Pd(111)/TiAl-ended Ti$_{3}$AlC(001) was studied in ML-r²SCAN+rVV10 (remark: this method failed a lab check), where its ideal work of separation equals 4.61 J m⁻².

Within ML-HSE06 hybrid DFT, RuRa$_{2}$O$_{2}$Se$_{2}$ [C2/m, #12] is found to have an estimated electronic band gap of 1.84 eV.

Within ML-r2SCAN meta-GGA, the dilute limit of Mn doping in scandium [Im$\bar{3}$m, #229] is found to have a ΔH$_{sol}$ (elemental solute reference) of 0.19 eV.

Within ML-HSE06 hybrid DFT, a bismuth diselenide(31$\bar{2}$) slab [C2/m, #12] (from the bulk band edges) is found to have a VBM depth below vacuum of 5.46 eV.

Within ML-r²SCAN+rVV10, the (110) surface of KZn₂InSe₄ [I4̄2m] is found to have a surface energy σ of 0.45 J m⁻².

amorphous Co55La26Ge14C5 was studied in ML-r2SCAN meta-GGA (remark: a learned potential made the glass), where its energy of formation from the elements equals -0.11 eV per atom.

Within ML-r²SCAN+rVV10, a Mo$_{2}$CaO$_{7}$(001) slab [P2$_{1}$, #4] is found to have a VBM depth below vacuum of 8.72 eV.

OsY$_{6}$Te$_{2}$ [Cmcm, #63] was studied in ML-r²SCAN+rVV10, where its bulk modulus equals 63 GPa.

Within ML-r²SCAN+rVV10, amorphous Ta68Zn32 oxide (remark: a learned potential made the glass) is found to have a mass density (ρ) of 7.35 g/cm^3.

Within ML-HSE06 hybrid DFT, a-Te$_{56}$S$_{24}$Sb$_{18}$Si$_{2}$ (remark: a learned potential made the glass) is found to have an estimated electronic gap not counting tail states of 1.33 eV.

AlCdSbTe [Pmm2, #25] was studied in ML-r²SCAN+D4, where its bulk modulus equals 46.7 GPa.

Within ML-GGA-PBEsol, In$_{3}$Sc$_{6}$Y$_{2}$N$_{9}$ [Pm$\bar{3}$m, #221] is found to have a formation energy per atom of -1.45 eV per atom.